Within ML-DFT (r2SCAN), Sc3Ni2In4 in P-6 is found to have a phonon-limited resistivity at 300 K of 36.8 μΩ cm.
V3S2 in I4/mmm was studied in ML-PBEsol+SOC, where its phonon-limited resistivity at 300 K equals 32.8 μΩ cm.
Ga3Pd2 in P-6m2 was studied in ML-DFT (r2SCAN), where its phonon-limited resistivity at 300 K equals 13.8 μΩ cm.
Ga3Be in P63/mmc was studied in ML-DFT (r2SCAN), where its phonon-limited resistivity at 300 K equals 8.6 μΩ cm.